Machine-learning estimates, not calculations

At the ML-predicted r2SCAN+rVV10 level, ZnSnF6(01-12) [R-3] covered by V2AlC(0001) [P63/mmc] (remark: this method failed a lab check: work of separation) shows a work of separation of 2.57 J/m^2.

According to ML-predicted r2SCAN+rVV10, MoP(10-11) [P-6m2] covered by MgPd(110) [Pm-3m] has a work of separation of 2.86 J/m^2.

According to ML-predicted r2SCAN+rVV10, ScB12(111) [Fm-3m] covered by PdCu3(111) [Pm-3m] has a work of separation of 4.26 J/m^2.

At the ML-predicted r2SCAN+rVV10 level, YSi(010) [Cmcm] covered by TaP(001) [I41md] shows a work of separation of 2.83 J/m^2.

At the ML-predicted r2SCAN+rVV10 level, ZrGe2(010) [Cmcm] covered by W2B(101) [I4/mcm] shows a work of separation of 4.32 J/m^2.

According to ML-predicted r2SCAN+rVV10, GeSe(001) [Pnma] covered by LaCuO3(10-14) [R-3c] (remark: this method failed a lab check: work of separation) has a work of separation of 1.44 J/m^2.

According to ML-predicted r2SCAN+rVV10, Na(100) [Im-3m] covered by NbPd3(001) [I4/mmm] has a work of separation of 1.52 J/m^2.

At the ML-predicted r2SCAN+rVV10 level, Ag(001)/Si-terminated CoSi(111) (remark: this method has passed no lab check, and failed one on pairs that react) shows a work of separation of 2.38 J/m^2.

According to ML-predicted r2SCAN+rVV10, Pm-3m FeRh(110) on Cmcm SrSn(001) has a work of separation of 1.93 J/m^2.

At the ML-predicted r2SCAN+rVV10 level, Pnma PtSi(100) on Pnma Ni2Ge(100) shows a work of separation of 2.72 J/m^2.

At the ML-predicted r2SCAN+rVV10 level, Hf(0001) [P63/mmc] covered by LaMg3(111) [Fm-3m] shows a work of separation of 2.51 J/m^2.

According to ML-predicted r2SCAN+rVV10, P6/mmm YbSi2(11-21) on Fm-3m Ag(110) has a work of separation of 1.77 J/m^2.